These calculated values have been blurred a little, so none is exact.

As for Al migration by the vacancy mechanism in HfO2 (Pca21, polar orthorhombic, on Hf's site, paired with a vacancy of Hf, charge -5) (remark: The guest and the vacancy have formal charges of one sign, so they may repel, and be kept together only by the definition), the diffusion barrier in the (0 1 0) plane (upper limit) with approximate r2SCAN comes out at about 2.44 eV.
When Ga interstitial migration in α-quartz SiO₂ (P3₂21, triply positive) is treated with approximate r2SCAN, the upper bound on the 3D migration barrier is 1.6 eV.
With approximate r2SCAN, the upper bound on the 3D migration barrier for diffusion of O-site S via O vacancies in monoclinic HfO₂ (P2₁/c, doubly positive) is 2.6 eV.
The approximate r2SCAN number for the upper bound on the 3D migration barrier of Ti interstitial migration in monoclinic ZrO₂ (P2₁/c, doubly positive) (remark: If the spin changes on the way, to 2 unpaired electrons, the barrier in HSE06 could be as low as 2.35 eV) is about 2.90 eV.
Our approximate r2SCAN estimate of the upper bound on the 3D migration barrier for Co migration by the interstitial mechanism in ZrSiO4 (I41/amd, zircon-type, charge +1, unpaired electrons: 2) (remark: By the program's test, r2SCAN's top is a crossing of two electronic states, and not a smooth saddle) is 2.1 eV.
Using approximate r2SCAN, we find that the upper bound on the 3D migration barrier for C interstitial migration in zircon-type ZrSiO₄ (I4₁/amd, doubly negative) is 1.87 eV.
Based on approximate r2SCAN, the upper bound on the 3D migration barrier for Ar interstitial migration in rutile GeO₂ (P4₂/mnm, net charge 0) is estimated at 2.47 eV.
Property: upper bound on the 3D migration barrier; system: Mo interstitial migration in rhombohedral YOF (R3̄m, doubly positive) (remark: In r2SCAN the search met a form with two or more host atoms on other elements' sites, 3.9 eV under the path's top; The program warned of excitonic_instability at the lowest form or on the highest hop, so an electronic state may not be the lowest); approximate r2SCAN value: 6.2 eV.
With exchange and correlation described by approximate r2SCAN, the upper bound on the 3D migration barrier for Cr interstitial migration in rutile TiO₂ (P4₂/mnm, triply positive, unpaired electrons: 3) (remark: By the program's test, r2SCAN's top is a crossing of two electronic states, and not a smooth saddle) is 1.73 eV.
Approximate r2SCAN | N interstitial migration in ordered zinc-blende In₀.₅Ga₀.₅As (P4̄m2, net charge 0, unpaired electrons: 1) (remark: In r2SCAN, at the highest saddle, a mostly filled level lies 0.45 eV above the host's conduction edge, so with that method's gap the defect may not hold this charge there) | upper bound on the 3D migration barrier | 1.8 eV
